Estimates from a network trained on simulations for possibly hypothetical materials (not calculations)

Calculations on Cu2Au8Al (space group No. 71) with ML-r2SCAN meta-GGA yield a cohesive energy with spin-orbit coupling of 3.73 eV/atom.

With ML-r2SCAN+rVV10, we obtain for Ba3GeAs2P2 (space group No. 26) a cohesive energy with spin-orbit coupling of 4.03 eV/atom.

Calculations on La2Tc7 (space group P63/mmc) with ML-r2SCAN meta-GGA yield a cohesive energy with spin-orbit coupling of 5.71 eV/atom.

Calculations on Sc11Ti5B7Au2 (space group No. 10) with ML-r2SCAN meta-GGA yield a cohesive energy with spin-orbit coupling of 5.25 eV/atom.

Calculations on La2CrNb2 (space group C2/m) with ML-r2SCAN meta-GGA yield a cohesive energy with spin-orbit coupling of 4.60 eV/atom.

Calculations on C8H6CuN3 (space group No. 14) with ML-r2SCAN+rVV10 yield a cohesive energy with spin-orbit coupling of 5.17 eV/atom.

Calculations on Sc3MgIr4 (space group No. 166) with ML-r2SCAN meta-GGA yield a cohesive energy with spin-orbit coupling of 5.88 eV/atom.

Calculations on Rb2KGaF6 (space group No. 12) with ML-r2SCAN meta-GGA yield a cohesive energy with spin-orbit coupling of 4.13 eV/atom.

With ML-r2SCAN meta-GGA, we obtain for Ba4YMnGe8Pt4 (space group No. 160) a cohesive energy with spin-orbit coupling of 4.48 eV/atom.

With ML-r2SCAN meta-GGA, we obtain for ZnGaIr2Pd6Au (space group No. 146) a cohesive energy with spin-orbit coupling of 4.29 eV/atom.

With ML-r2SCAN meta-GGA, we obtain for HfZr2Pt3 (space group No. 71) a cohesive energy with spin-orbit coupling of 6.59 eV/atom.

With ML-r2SCAN meta-GGA, we obtain for HoZrTaSi2P3 (space group No. 89) a cohesive energy with spin-orbit coupling of 5.58 eV/atom.